All values below are estimates from a machine-learned model of what the named method would give, not calculations or measurements. Some random noise has been added.

In the estimated r2SCAN+rVV10 description of an overlayer of Ni(001) on LiTaO3(11-20) (lithium niobate structure) with Al impurities at 1.2e15 cm⁻² at the buried interface (remark: this method failed a lab check: a work of adhesion's change between two substrates), the relaxed adhesion energy (work per area to split the interface, minimized over which surface keeps the impurity) is 2.08 J/m2.
The short answer is that the estimated r2SCAN relaxed separation work for Ag(111) on Fe2P-type Pd2Si(11-21) with 4.7 atoms/nm² of C between them (remark: not checked against measurements) is about 1.56 J/m².
The estimated r2SCAN prediction for the segregation energy (minimum dopant energy over interface sites minus its energy within the semiconductor) of LaSi2 on Ge(001) with interstitial Na at the interface (remark: an idealized interface) is about -1.77 eV.
This section concerns a single C atom replacing P immediately neighbouring one Nb atom in place of a host Ga atom in zinc-blende GaP, whose neutral-pair binding energy in estimated HSE06 is about 2.9 eV.
With estimated r2SCAN, the interfacial segregation energy (energy at the preferred interface site, taking the semiconductor interior as zero) for the N-on-Ge substitution where ZrSi meets Ge(001) (remark: an idealized interface) is -3.8 eV.
For an interstitial Ta atom where Ir2Si (Co2Si type) meets Si(110) (remark: an idealized interface), the segregation energy at the estimated r2SCAN level of theory is -2.9 eV.
As for the Zr5Ge3 (Mn5Si3 type)/SiGe(001) heterointerface hosting the Pd_i defect (remark: an idealized interface), the best-site segregation energy with estimated r2SCAN comes out at about -1.8 eV.
With estimated HSE06, the trapping energy (energy released when the neutral cluster binds one more neutral interstitial) for one Ta atom in an interstitial position attached to the dopant-decorated vacancy B4V in Si (Fd-3m) is about 4.1 eV.
Based on estimated HSE06, the pairwise binding energy for a defect pair in In2O3 (Ia-3) with the Na_i defect next to one H atom in an interstitial position (remark: all defects neutral) is estimated at about 0.7 eV.
The work of adhesion (energy per area to part the interface into relaxed surfaces, leaving the impurity where the energy is lower) for the Au(111)/IrO2(110) (rutile structure) interface with S at 4.2 atoms per nm² (remark: this method has passed no lab check, and failed one on pairs that react), according to estimated r2SCAN+rVV10, is 1.2 J/m2.
Note on Sn(100) in contact with SiO2(111) (α-cristobalite structure) across an interface containing O at 1.08 monolayer coverage (remark: not checked against measurements): relaxed work of adhesion with estimated r2SCAN is about 0.2 J/m².
With estimated HSE06, the pair binding energy for a defect pair in zinc-blende InP with interstitial Ni next to a vacancy on the P sublattice (remark: all defects neutral) is about 1.6 eV.
The value we adopt for the estimated HSE06 neutral-interstitial binding energy of a vacancy decorated with three Sn on adjacent substitutional sites in germanium with a single Ta interstitial attached is about 2.2 eV.
For Cu at a site normally held by Zn immediately neighbouring the Cu interstitial in zinc-blende ZnTe, estimated HSE06 gives the neutral-pair binding energy (positive when the pair is more stable than its separate neutral parts) as about 1.9 eV.
System: the N2Be2V complex in Ge (Fd-3m) (remark: all defects neutral); functional: estimated HSE06; total vacancy-dopant binding energy: 4.3 eV.
